# Machine-learning estimates for real and hypothetical materials

We ran ML-r²SCAN+rVV10 with HSE06 band edges on GdTaO₄(010)/WS₂(0001) (remark: 4f levels left out) and found that its valence band discontinuity ΔEv (positive if higher in GdTaO₄) is -3.1 eV.

We ran ML-r²SCAN+rVV10 on Si₃Ge(110) [diamond structure (100)] grown on LaYO₃(110) (remark: this method failed a lab check) and found that its W_sep is 1.8 J/m².